Approximate values from a learned model for possibly hypothetical materials (not first-principles results):

ML-r2SCAN run on FrRb4LuBe2Tl2F14 [R32, no. 155] finished: hole effective mass mh* = 5.8 m_0
ML-r2SCAN run on Rb3CaSr2F9 [R-3c, no. 167] finished: hole effective mass mh* = 13.3 m_0
ML-r2SCAN+rVV10 run on Be8Te7S [F-43m, no. 216] finished: hole effective mass mh* = 0.45 m_0
ML-r2SCAN run on Cs2Te [Pnma, no. 62] finished: hole effective mass mh* = 2.19 m_0
ML-HSE06 with spin-orbit coupling where it matters, averaged at 300 K, over all directions run on In2Si15C9 [P-3m1, no. 164], carriers: holes finished: average hole effective mass (HSE06) = 0.45 m_0
ML-r2SCAN+rVV10 run on La2AgScTe5 [Cmc21, no. 36] finished: hole effective mass mh* = 0.47 m_0
ML-r2SCAN+U+rVV10 run on As2OBr3 [P21/m, no. 11] finished: hole effective mass mh* = 1.96 m_0
ML-r2SCAN run on Mg3RuH5 [C2, no. 5] finished: hole effective mass mh* = 1.25 m_0
ML-r2SCAN+rVV10 run on KTl4Cl5 [Immm, no. 71] finished: hole effective mass mh* = 0.71 m_0
ML-r2SCAN+U run on NbSnInO6 [P42nm, no. 102] finished: hole effective mass mh* = 2.01 m_0
ML-r2SCAN run on Sr2GeAs2 [Cmc21, no. 36] finished: hole effective mass mh* = 0.59 m_0
ML-r2SCAN run on KGaMo2O8 [P-3m1, no. 164] finished: hole effective mass mh* = 3.09 m_0
ML-r2SCAN run on ScRhO3 [R32, no. 155] finished: hole effective mass mh* = 3.3 m_0
ML-r2SCAN+rVV10 run on Sn5P12S5 [R-3c, no. 167] finished: hole effective mass mh* = 0.76 m_0
ML-r2SCAN run on Sr2SnO2S2 [C2/m, no. 12] finished: hole effective mass mh* = 1.29 m_0
ML-r2SCAN run on ScAlSb2O8 [P21/c, no. 14] finished: hole effective mass mh* = 2.22 m_0
ML-r2SCAN run on Ca2LaTaO6 [C2/m] finished: hole effective mass mh* = 2.52 m_0
ML-r2SCAN run on CoGeOS [Pca21, no. 29] finished: hole effective mass mh* = 2.14 m_0
ML-r2SCAN+rVV10 run on Al5Sb4P [C2, no. 5] finished: hole effective mass mh* = 0.45 m_0
ML-r2SCAN run on Sr3(SeO3)2I2 [C2] finished: hole effective mass mh* = 2.75 m_0
ML-r2SCAN+rVV10 run on LaTe2AuXe [P21/m, no. 11] finished: hole effective mass mh* = 0.58 m_0
ML-r2SCAN+rVV10 run on C4H3Cl2NS [P21/c, no. 14] finished: hole effective mass mh* = 5.7 m_0
ML-r2SCAN run on Na2RuNbO6 [C2/m, no. 12] finished: hole effective mass mh* = 2.55 m_0
ML-r2SCAN run on MgZrTeO6 [P-31c, no. 163] finished: hole effective mass mh* = 4.3 m_0